# Approximate values from a learned model for known or invented materials (not first-principles results)

ML-r2SCAN+rVV10 run on Ca5PbF12 (C2/m, #12) finished: m*_DOS (electrons) = 2.59 m0
ML-r2SCAN with HSE06 band edges run on Zr5Si3/InP(110) contact (remark: this method failed a lab check) finished: p-SBH = 1.03 eV
ML-r2SCAN run on Rh2ZrZn (I4/mmm) finished: single-crystal elastic constant C12 = 156 GPa
ML-r2SCAN run on Y7Rh2Te2 (Imm2) finished: Q_LSP (−ε′/ε″) at 633 nm = 0.04
ML-r2SCAN+rVV10 run on NaMo(PO4)F2 (P-1) finished: maximum atomic magnetic moment μ_max = 0.97 μ_B
ML-r2SCAN+U+rVV10 run on Nb2OCl8 (Pmm2, #25) finished: E-modulus = 19.9 GPa
ML-r2SCAN run on Au6Pd (R-3m, #166) finished: energy of cohesion = 3.51 eV atom⁻¹
ML-r2SCAN+rVV10 run on Ba2CaAl2As4 (P-1) finished: estimated change in the smallest direct energy gap per unit volumetric strain = 1.98 eV
ML-r2SCAN+rVV10 with HSE06 band edges run on WSe2 (P63/mmc, #194), Cr substitutional on W, optimal growth conditions for forming the defect (remark: further charges may be stable) finished: formation energy in the -1 charge state with the Fermi level at the valence band maximum = 1.80 eV
ML-r2SCAN run on MgNi6Pd4Au4 (F222) finished: N(EF) = 0.77 per eV per atom
ML-r2SCAN run on Pt3SnSi (Imm2, #44) finished: lowest plasmon energy = 17.3 eV
ML-r2SCAN run on ThMn2Sn2 (P4/nmm) finished: single-crystal elastic constant C33 = 120 GPa